Estimates, from a fitted model

For each compound: ML-estimated Poisson's ratio; ML-estimated atomic volume [Å³ per atom]; ML-estimated bulk modulus K [GPa]
caesium selenide | 0.30, 44.1, 14
Eu0.8Sr0.2Te | 0.24, 35.9, 38
cubic TiV₄N₄O (Fm-3m, no. 225) | 0.28, 9.53, 250
Nb₀.₅₆Ti₀.₄₄FeSb | 0.28, 17.30, 140
SnMo₆RuC₄ | 0.30, 12.35, 270
Gd₆WO₁₂ | 0.30, 14.05, 150
Ti2V3Sn2N3 | 0.29, 12.72, 170
cubic Sc₄Pd (Im-3m, no. 229) | 0.32, 22.2, 71
Pr₃Pt | 0.35, 29.3, 48
Cs0.94K0.06O1.87 | 0.35, 24.5, 19
Ba₀.₉₆Sr₀.₀₄Si₂ | 0.25, 27.4, 33
TaSn | 0.28, 21.8, 120
Ti₁.₈₈Mn₀.₁₂Zr₃ | 0.34, 20.9, 90
Al₂TeO₂ | 0.22, 18.00, 52
TiCuIr2 | 0.30, 13.76, 250
Ce₀.₉La₀.₁O₁.₉ | 0.32, 13.65, 190